Estimates, from a fitted model

# ML-estimated electrical resistivity [μΩ·cm]; ML-estimated linear thermal expansivity [10⁻⁶/K]
Ir2CrO5: 37.6 5.6
GdAl0.7Si1.3: 70 10.8
LuGe3Cl: 61 13.8
Rh2HfGa: 33.6 10.2
LiSi2TlTi2: 74 13.0
BaCu2P2 (#129): 59 16.2
RuRhSe2: 151 10.3
Hf3Zr2Si4: 54 8.5
Sr3Rh4As13: 176 11.8
Pt3Ta2Ga18: 64 13.8
Ce3AlNb: 141 10.8
LaCrAs3: 142 13.7
V2CoGa: 57 11.8
Ga2Rh: 39.2 13.3
NaYb2InAg2Ge3: 56 19.1
Rh7C3: 53 8.8